# A fitted model's guesses for materials that may not exist (not calculations)

Q: What does ML-HSE06 give for antisite Si on the As sublattice (Si<sub>As</sub>) in Ba<sub>2</sub>SiSnAs<sub>4</sub> (I-42d) (remark: further charges may be stable)?
A: The E(−1/0) - E<sub>VBM</sub> is 0.48 eV.

Q: What does ML-r2SCAN give for Tl<sub>3</sub>Zn<sub>4</sub>Pd<sub>3</sub>AuF<sub>21</sub> (Cc)?
A: The E<sub>f</sub> is -1.99 eV/atom.